These calculated values have been blurred a little, so none is exact.

The approximate HSE06 + spin-orbit coupling result for the conduction band offset E_c(Al0.375Ga0.625As0.0625Sb0.9375) − E_c(InAs) of the junction between InAs and Al0.375Ga0.625As0.0625Sb0.9375 on GaSb(110) is 1.06 eV.
[approximate HSE06 + spin-orbit coupling] The conduction band offset E_c(InP) − E_c(InAs0.375P0.625) for InAs0.375P0.625/InP on InP(001) is -0.06 eV.
Density functional theory with approximate HSE06 + spin-orbit coupling puts the conduction band offset E_c(Si0.40625Ge0.59375) − E_c(Ge) for Ge/Si0.40625Ge0.59375 on Ge(001) at -0.20 eV.
The approximate HSE06 + spin-orbit coupling conduction band offset E_c(Al0.5Ga0.5Sb) − E_c(AlSb) for the junction between AlSb and Al0.5Ga0.5Sb on AlSb(001) is about -0.3 eV.
